Output of a DFT surrogate for possibly hypothetical materials

Compound, Symmetry, System, Functional, Remark, Result
B1 LiF(100)/hexagonal Ge3N4(10-10) heterojunction, -, -, ML-r2SCAN+rVV10 with HSE06 band edges, -, band offset VBM(LiF) − VBM(Ge3N4) -4.06 eV
Cr3Cs2, "Pnma, #62", (001) slab, ML-RPBE, -, E_ads(O) from RPBE -0.77 eV
InxAl1−xAs (x = 0.6875)–Al0.8125Ga0.1875As0.125Sb0.875 heterointerface (substrate: GaSb(110)), -, -, ML-HSE06 + spin-orbit coupling, this method failed a lab check, band offset VBM(In0.6875Al0.3125As) − VBM(Al0.8125Ga0.1875As0.125Sb0.875) -0.30 eV
Ir(001) deposited on V-ended V2AlC(0001), -, -, ML-r2SCAN+rVV10, this method failed a lab check, separation work 6.59 J/m2
monolayer phosphorene on Zn(0001), -, -, ML-r2SCAN+rVV10 with HSE06 band edges, this method failed a lab check, n-type Schottky barrier height 0.35 eV
Zr8Pd3Au, "C2, #5", -, ML-DFT (r2SCAN), -, bulk modulus B 126 GPa
LiBe2Al, "P4/mmm, #123", (201) slab, ML-DFT (r2SCAN), -, specific surface energy 1.14 J/m2
SrAg8Zn15Ga8Te32, "I-4, #82", (211) slab, ML-DFT (r2SCAN), -, specific surface energy 0.35 J/m2
Pt(001) deposited on OsO2(110), -, -, ML-r2SCAN+rVV10, this method failed a lab check, separation work 2.16 J/m2
Er5Ga3/BP(001) Schottky contact, -, -, ML-DFT (r2SCAN), -, energy per unit interface area 0.01 J/m2
LiBaP3O9, "P212121, #19", "Ba on the Li site, at the chemical potential limit most favorable to the defect", ML-r2SCAN with HSE06 band edges, further charges may be stable, formation energy (E_F = E_g/2) 1.54 eV
a-Si0.8Al0.2O1.9 on a 1L MoSe2 substrate, -, -, ML-r2SCAN with hybrid band edges, a learned potential made the glass; this method failed a lab check, electron barrier height 2.43 eV